A fitted model's guesses for known or invented materials.

ML-hybrid DFT (HSE06) run on Pd3NbTiKO11 [Pm-3m] finished: high-frequency relative permittivity = 7.73
ML-DFT (r2SCAN) run on MnLiSe2 [I4_1/amd] finished: modulus of rigidity (G) = 29.0 GPa
ML-HSE06 + spin-orbit coupling run on AlAs0.25P0.75/AlAs0.6875P0.3125 on Ge(110) (remark: this method failed a lab check) finished: conduction-band offset (second layer minus the first layer) = 0.14 eV
ML-DFT (r2SCAN) run on Dy3TlNa4O8 [R-3m] (remark: 4f levels left out) finished: estimated energy band gap = 2.25 eV
ML-DFT (r2SCAN) run on CuSc3O [Cmcm] finished: modulus of rigidity (G) = 57 GPa
ML-r2SCAN+rVV10 run on SCOC [I4/mmm], T = 300 K finished: lattice thermal conductivity without isotope scattering = 4.5 W/m-K
ML-r2SCAN with HSE06's shift run on a-BiCaBON (23.6 at.% Bi, 14.6 at.% Ca, 9 at.% B, 31.7 at.% O and 21.1 at.% N) (remark: a learned potential made the glass; this method failed a lab check) finished: estimated optical band gap Eg from the Tauc plot = 2.48 eV
ML-DFT (r2SCAN) run on a-SiO2/a-HfO2 heterostructure with a ternary oxide interlayer of 50 cation% Ga and 50 cation% Sc (remark: a learned potential made the glass; this method failed a lab check; the HfO2 is largely crystalline) finished: threshold voltage shift = -0.034 V
ML-DFT (r2SCAN) run on ZnPt2Sc3 [P-3m1] finished: modulus of rigidity (G) = 45.0 GPa
ML-hybrid DFT (HSE06) run on (01-11) Ta2Cu3Ag3Te8 surface [R3m], from the bulk band edges finished: ionization potential = 5.05 eV
ML-DFT (r2SCAN) run on OsNi2Zn3Ca9Na3O18 [C2/m] finished: me* = 8.0 mₑ
ML-DFT (r2SCAN) run on AgSbSeO6 [P-31c] (remark: without LO-TO splitting) finished: highest-frequency Γ mode without LO–TO splitting = 682 cm⁻¹
ML-r2SCAN+rVV10 run on Sc5AgS8 [F-43m] finished: me* = 0.83 mₑ
ML-HSE06 with spin-orbit coupling where it matters, over all directions run on BeMgGe2As4 [I-4] finished: me* = 0.29 mₑ
ML-r2SCAN+rVV10 with HSE06 band edges run on HfTe2/1L SnO junction (remark: this method failed a lab check) finished: ΦBn = 2.63 eV
ML-DFT (r2SCAN) run on amorphous SiO2/HfO2 with an oxide layer of 75% Li and 25% Ho (remark: a learned potential made the glass; this method failed a lab check; the HfO2 is largely crystalline) finished: threshold voltage shift = -0.757 V
an ML model of the study of a defect (r2SCAN, against HSE06's band edges) run on Cu2ZnSiTe4 [I-4], interstitial H (remark: further charges may be stable) finished: mid-gap defect formation energy in the most favourable chemical-potential limit = 1.55 eV
ML-hybrid DFT (HSE06) run on IrAlMgS4 [Imma] finished: estimated energy band gap = 2.42 eV
ML-r2SCAN, quasi-harmonic to first order run on V4GdSm3O16 [P1] finished: average linear CTE at 300 K (r2SCAN) = 5.8 ×10⁻⁶ K⁻¹
ML-HSE06 + spin-orbit coupling run on In0.3125Ga0.6875As0.375Sb0.625/In0.3125Al0.5625Ga0.125P on AlSb(001) (remark: this method failed a lab check) finished: conduction-band offset (second layer minus the first layer) = 0.19 eV
ML-DFT (r2SCAN) run on Fe31Ge [Fm-3m] finished: electrical resistivity at 300 K = 23.2 micro-ohm cm
ML-r2SCAN+U run on CsCrS2O8 [P4mm] (remark: without LO-TO splitting) finished: highest-frequency Γ mode without LO–TO splitting = 1288 cm⁻¹
ML-r2SCAN with HSE06 band edges run on carbon dioxide [Pnma], point defect O_i (remark: further charges may be stable) finished: donor level (+/0) above Ev = 1.52 eV
ML-HSE06 + spin-orbit coupling run on InxGa1−xAs (x = 0.875)/In0.625Ga0.375As0.0625P0.9375 heterojunction, strained to InAs (001) (remark: this method failed a lab check) finished: conduction-band offset (second layer minus the first layer) = 0.46 eV